monoclinic TlHgAs$_3$S$_6$ in P2$_1$/c by ML-DFT-r2SCAN -> hole effective mass m$_p$* 1.8 m_0
AsCsO6W in P-1 by ML-DFT-r2SCAN -> hole effective mass m$_p$* 7 m_0
trigonal Ta$_3$NbIn$_4$O$_{16}$ in P321 by ML-DFT-r2SCAN -> hole effective mass m$_p$* 4 m_0
rhombohedral ZnDyPSe in R3m by ML-r2SCAN+rVV10 -> hole effective mass m$_p$* 0.4 m_0
Na2MgIn4GaF12 in Ama2 by ML-DFT-r2SCAN -> hole effective mass m$_p$* 3 m_0
In3CrO6 in P21/c by ML-r2SCAN+U -> hole effective mass m$_p$* 6 m_0
monoclinic Ag$_2$MnSe$_2$ in P2$_1$ by ML-DFT-r2SCAN -> hole effective mass m$_p$* 1.1 m_0
monoclinic C$_6$H$_6$BNO$_2$ in P2$_1$/c by ML-r2SCAN+rVV10 -> hole effective mass m$_p$* 6 m_0
C15H13CdO5 in P-1 by ML-r2SCAN+rVV10 -> hole effective mass m$_p$* 9 m_0
monoclinic BaCa$_2$SiO$_6$ in P2$_1$/c by ML-DFT-r2SCAN -> hole effective mass m$_p$* 6 m_0
orthorhombic KGdCoO$_3$ in Cmcm by ML-r2SCAN+U -> hole effective mass m$_p$* 4 m_0
monoclinic LiPb$_2$LuCl$_8$ in P2/c by ML-r2SCAN+rVV10 -> hole effective mass m$_p$* 1.7 m_0
K3Na2TlBr6 in C2/m by ML-r2SCAN+rVV10 -> hole effective mass m$_p$* 2.7 m_0
orthorhombic LuPoBr in Pmmn by ML-r2SCAN+rVV10 -> hole effective mass m$_p$* 0.3 m_0
hexagonal KCaAlF$_6$ in P$\bar{6}$m2 by ML-DFT-r2SCAN -> hole effective mass m$_p$* 12 m_0
ZnIBr in Ima2 by ML-r2SCAN+rVV10 -> hole effective mass m$_p$* 1.5 m_0
monoclinic K$_3$O$_2$ in Cc by ML-DFT-r2SCAN -> hole effective mass m$_p$* 12 m_0
wurtzite-derived Zn$_3$WN$_4$ by ML-DFT-r2SCAN -> hole effective mass m$_p$* 1.5 m_0
InS2 in P-3m1 by ML-r2SCAN+rVV10, averaged at 300 K -> direction-averaged hole mass 1.2 m_0
triclinic C$_{14}$Ga$_{13}$BrClN$_3$O$_3$ in P$\bar{1}$ by ML-r2SCAN+rVV10 -> hole effective mass m$_p$* 1.8 m_0
RbNa2DyBr6 in R3 by ML-r2SCAN+rVV10 -> hole effective mass m$_p$* 9 m_0
Ca6As3ICl2 in P-3m1 by ML-DFT-r2SCAN -> hole effective mass m$_p$* 1.2 m_0
triclinic B$_{24}$H$_{27}$NO$_6$ in P1 by ML-r2SCAN+rVV10 -> hole effective mass m$_p$* 17 m_0
orthorhombic MgGaVS$_4$ in Amm2 by ML-DFT-r2SCAN -> hole effective mass m$_p$* 3.2 m_0
monoclinic Rb$_3$NbO(HF$_2$)F$_5$ in C2/c by ML-DFT-r2SCAN -> hole effective mass m$_p$* 38 m_0
Mg2(BO3)(OH) in Ama2 by ML-r2SCAN+rVV10 -> hole effective mass m$_p$* 5 m_0
KBrO3 in R3m by an ML model of a calculation of effective masses (r2SCAN on HSE06's structure, without spin-orbit coupling) -> direction-averaged hole mass 1.6 m_0
trigonal La$_{16}$Bi$_{16}$O$_{47}$S in P3m1 by ML-r2SCAN, without spin-orbit coupling, averaged at 300 K, over all directions -> direction-averaged hole mass 6 m_0
Ca2Mg2CuO5 in R3m by ML-r2SCAN+U -> hole effective mass m$_p$* 3.0 m_0
trigonal C$_{17}$H$_{15}$Bi$_3$OS in P312 by ML-r2SCAN+rVV10 -> hole effective mass m$_p$* 3.0 m_0
orthorhombic SeS$_7$I$_2$ in Pnma by ML-r2SCAN+rVV10 -> hole effective mass m$_p$* 2.4 m_0
tetragonal Sc$_3$Ta$_3$Si$_6$Te$_8$S$_{16}$ in I$\bar{4}$m2 by ML-DFT-r2SCAN -> hole effective mass m$_p$* 1.5 m_0